ML estimates for possibly hypothetical materials (not calculations):

When Mg3Zn8In9Cu in R3 is calculated with ML-DFT (r2SCAN), the colour CIELAB (L*) is 93.8.
We ran ML-DFT (r2SCAN) on Y3GaRhO in P4/mmm and found that its colour CIELAB (L*) is 76.2.
When Ge2SbS4 in C2/m is calculated with ML-r²SCAN+rVV10, the colour CIELAB (L*) is 69.3.
We ran ML-DFT (r2SCAN) on PdTaTe in Pca2_1 and found that its colour CIELAB (L*) is 73.8.
We ran ML-DFT (r2SCAN) on ZrVMo2 in F-43m and found that its colour CIELAB (L*) is 81.2.
When Ca2MgIn4Sn3 in P-4m2 is calculated with ML-DFT (r2SCAN), the colour CIELAB (L*) is 84.3.
When SrRhAuSc2 in P4/nmm is calculated with ML-DFT (r2SCAN), the colour CIELAB (L*) is 74.8.
We ran ML-DFT (r2SCAN) on ZnNi5Sb in P4/mmm and found that its colour CIELAB (L*) is 84.5.